Estimates, from a fitted model

For each compound: ML-estimated Debye temperature [kelvins]; ML-estimated melting temperature T_m [kelvin]; ML-estimated shear modulus G [gigapascals]; ML-estimated enthalpy of formation ΔH_f [eV/atom]
Ge0.46Hf0.54: 320 2236 78 -0.79
Zr-Ti compound Zr0.03Ti0.97: 390 1807 45 -0.03
CaSbSeO: 240 1248 22 -1.76
Ti-Zr-Bi-Fe compound Ti0.817Zr0.2Bi1.911Fe0.072: 190 1108 32 -0.32
Sc2HgSe4: 200 1516 21 -1.41
Pb0.6Sn0.31Se0.69Te0.4 [Fm-3m, No. 225]: 170 1076 22 -0.43
LaFe4Sb3As9: 380 1275 80 -0.36
barium manganese nitride (BaMnN2): 350 1498 43 -0.72